Estimated by a model fitted to DFT

film of hexagonal CdS(11-20) on tetragonal Sr4As2O(001)
functional: estimated r²SCAN+rVV10
work of separation: 1.17 J/m²

film of B2 YAg(111) on B2 VTc(111)
functional: estimated r²SCAN+rVV10
work of separation: 3.39 J/m²

film of rhombohedral CuGaO2(01-12) on 2H-AgAlO2(10-10)
functional: estimated r²SCAN+rVV10
work of separation: 1.21 J/m²

C2/m TiO(201) on Pm-3m BaSnO3(100)
functional: estimated r²SCAN+rVV10
remark: this method failed a lab check: work of separation
work of separation: 3.19 J/m²

film of tetragonal TaO2(110) on hcp Os(0001)
functional: estimated r²SCAN+rVV10
work of separation: 2.28 J/m²

film of δ-Ni2Si(001) on tetragonal Ni2B(211)
functional: estimated r²SCAN+rVV10
work of separation: 3.91 J/m²

film of hexagonal Be(10-11) on hexagonal Sr(10-10)
functional: estimated r²SCAN+rVV10
work of separation: 1.75 J/m²

film of cubic LaRh2(111) on antifluorite Rh2P(100)
functional: estimated r²SCAN+rVV10
work of separation: 3.38 J/m²

film of L12 ThRh3(100) on hexagonal KSnAs(10-10)
functional: estimated r²SCAN+rVV10
remark: this method failed a lab check: work of separation
work of separation: 2.92 J/m²

film of hexagonal Mo2GaC(0001) on C15 ZrW2(111)
functional: estimated r²SCAN+rVV10
work of separation: 6.45 J/m²

film of cubic CoSi2(111) on marcasite-type CuSe2(010)
functional: estimated r²SCAN+rVV10
work of separation: 1.22 J/m²

film of tetragonal Mo3B2(100) on hexagonal Mg(10-10)
functional: estimated r²SCAN+rVV10
work of separation: 2.8 J/m²

film of cubic MgAu(111) on hexagonal SrPd5(0001)
functional: estimated r²SCAN+rVV10
work of separation: 3.09 J/m²

film of hexagonal TaSi2(10-11) on AuCu3-type TmIn3(100)
functional: estimated r²SCAN+rVV10
work of separation: 2.36 J/m²

Fm-3m GeTe(111) on Cmc21 Rb2S3(110)
functional: estimated r²SCAN+rVV10
work of separation: 0.42 J/m²

film of D0a TaNi3(010) on ε-Cu15Si4(100)
functional: estimated r²SCAN+rVV10
work of separation: 4.29 J/m²